Output of a DFT surrogate (not first-principles results):

ML-r2SCAN+rVV10 run on MgHgSi2As4 [I-4], at 300 K finished: phonon frequency below which 50% of the heat is carried = 32 cm⁻¹
ML-r²SCAN run on Lu4In3Ge [Pmm2] finished: elastic stiffness C33 = 143 GPa
ML-r²SCAN run on rock-salt HoN finished: minimum lattice thermal conductivity κ_min = 1.3 W/m-K
ML-r²SCAN run on ScZn4RuAu2 [Pmn21] finished: K = 126 GPa
ML-r²SCAN run on tetragonal ZnGaGe5 [No. 123] finished: product of bulk resistivity and mean free path (ρ_0λ) along the optimal axis = 11 ×10⁻¹⁶ Ω m²
ML-r²SCAN run on orthorhombic YHfMn2Al4 [No. 38] finished: reflectivity (633 nm) = 55 %
ML-r²SCAN run on orthorhombic YCa6Ag6 [No. 71] finished: DOS at the Fermi level = 0.8 per eV per atom
ML-r²SCAN run on orthorhombic TaSn [No. 71] finished: interband ε_2 at 1.5 eV = 25
ML-HSE06 with spin–orbit coupling run on GaAs0.8125P0.1875/AlAs0.75Sb0.25 on In0.3125Ga0.6875P(001) finished: estimated bandgap of GaAs0.8125P0.1875 = 1.6 eV
ML-r2SCAN+rVV10 run on Pt(111)/ScB2(10−11) interface (remark: this method failed a lab check) finished: work of adhesion (lesser of the work of separation and twice the metal surface energy) = 4.4 J/m²
ML-r2SCAN+rVV10 shifted to the HSE06 gap run on monoclinic PbNa2Br6 [No. 12] finished: energy at which direct absorption first reaches 1 per micrometre = 1.8 eV
ML-r2SCAN with spin–orbit coupling run on ScH34C21N5ClO8 [P21/c] finished: magnitude of the conduction-band spin splitting = 0 meV
ML-r²SCAN run on LaCrAl5 [P4/mmm] finished: unscreened Drude plasma frequency ħω_p = 3.9 eV
ML-r2SCAN with spin–orbit coupling run on monoclinic CsK2YF6 [No. 12] finished: SOC-induced spin-splitting parameter α (conduction band) = 0.000 eV Å
ML-r2SCAN+U run on trigonal CaFeHfO6 [No. 149] finished: max. phonon frequency = 733 cm⁻¹
ML-r²SCAN run on triclinic Ti9O2S8 [No. 2] finished: tensile modulus = 173 GPa
ML-r2SCAN+rVV10 run on trigonal RbPt3Ag5Si [No. 156] finished: tensile modulus = 65 GPa
ML-r²SCAN run on Sc3NSe3 [P21/c] finished: estimated min. direct gap (incl. SOC) = 1.6 eV
ML-r2SCAN with spin–orbit coupling run on Ti8Be3RuRh10Pb10 [I-4] finished: SOC-induced spin-splitting parameter α (conduction band) = 0.152 eV Å
ML-r2SCAN+rVV10 run on hexagonal Cs12O3Cl5 [No. 189] finished: volume = 39 Å³ per atom
ML-HSE run on Be2Al14Hg8Te17Se14 [P1] finished: R (below E_g) = 0.21
ML-r²SCAN run on amorphous La84P16 (remark: a learned potential made the glass) finished: ⟨CN⟩ = 11
ML-r²SCAN run on monoclinic CaMg3Ge2 [No. 12] finished: net spin moment = 0.00 μB/atom
ML-r²SCAN run on rhombohedral Mg2PtAl3 [No. 166] finished: elastic stiffness C33 = 206 GPa
ML-r²SCAN run on monoclinic Ni3PtSi4 [No. 6] finished: interband ε_2 at 2 eV = 18
ML-r2SCAN+rVV10 run on CsBaSb [P4/nmm] finished: formation energy with SOC = -1.0 eV/atom
ML-r²SCAN run on V4Cu8Ag3Au6 [P63/mmc] finished: −ε_1/ε_2 at 633 nm = 0.3
ML-r²SCAN run on tetragonal Zr2ZnAl [No. 123] finished: product of bulk resistivity and mean free path (ρ_0λ) along the optimal axis = 11 ×10⁻¹⁶ Ω m²
ML-r2SCAN+rVV10 shifted to the HSE06 gap run on rhombohedral TaHS2 [No. 160] finished: refractive index at 589 nm for light polarized along c = 2.8
ML-r²SCAN run on tetragonal Li5(BF4)F4 [No. 82] finished: ω_LO,max = 1078 cm⁻¹
ML-r2SCAN with HSE06 band edges run on rhombohedral RhF3 [No. 167], substitutional sulfur on the fluorine site, under the most favorable growth conditions for the defect (remark: further charges may be stable) finished: formation energy at the VBM for charge state 0 = 1.2 eV
ML-r2SCAN+rVV10 run on monoclinic Rb2NpI4Br2 [No. 12] finished: electron effective mass for density of states calculations = 10 mₑ